Estimates, from a fitted model

For each compound: ML-estimated enthalpy of formation [eV/atom]; ML-estimated total thermal conductivity [W/(m K)]
Mg3Fe2F12 is -3.22 4.57
ErZn13 is -0.20 45.4
strontium nitride is -0.70 2.41
CsHg2Cl3.17Br1.83 is -1.10 0.298
La2P is -1.16 7.7
xenon dichloride is -0.16 1.47
As3Ru is -0.35 9.7
Tl2Ag4Se5 is -0.18 2.63
SnGe3 is 0.02 8.3
B5CaO8Cl is -2.77 4.26
SrCr2S4 is -1.33 2.41
K4Ti3Ir2Br24 is -1.20 0.473
Mn1.13Sb0.5Si0.5 is -0.22 6.7
YbHf2HCl5 is -1.84 2.04
BrHo3O4 is -3.70 3.93
tetragonal Ce2P [I4/mmm] is -1.13 5.5